Machine-learning estimates for known or invented materials (not calculations):

| Formula | Symmetry | Case | Theory | Result |
|---|---|---|---|---|
| SrLaZnAs2 | C2/m | (001) surface | an ML model of the study of adsorption in HSE06 (starting from r2SCAN's structures) | ΔE_H* (HSE06) -0.25 eV |
| intermetallic LaMg | Pm-3m, no. 221 | (100) slab | ML-RPBE | RPBE adsorption energy of H -0.59 eV |
| Zr2BiS (zirconium bismuth sulfide) | R3m, no. 160 | (11-20) slab | ML-RPBE | DFT-RPBE OOH adsorption energy 2.04 eV |
| NaTaW2Si6N12 | P-62m, no. 189 | (0001) slab | ML-RPBE | DFT-RPBE CO adsorption energy -0.17 eV |
| RuSeO | P213 | (201) surface | an ML model of the study of adsorption in HSE06+D4 (starting from r2SCAN's structures) | adsorption energy E_ads of CO calculated using HSE06 with the D4 dispersion correction -2.06 eV |
| C12H12AgN3O3S | P-1, no. 2 | (100) slab | an ML model of the study of adsorption in HSE06+D4 (starting from r2SCAN's structures) | adsorption energy E_ads of H2O calculated using HSE06 with the D4 dispersion correction -0.58 eV |
| HfNi12Sb3 (hafnium nickel antimonide) | P4/mmm, no. 123 | (114) slab | ML-r2SCAN meta-GGA | hydrogen adsorption energy calculated with the r²SCAN functional -0.97 eV |
| V4IrC2 (vanadium iridium carbide) | Cmcm, no. 63 | (100) slab | ML-RPBE | RPBE adsorption energy of N -1.86 eV |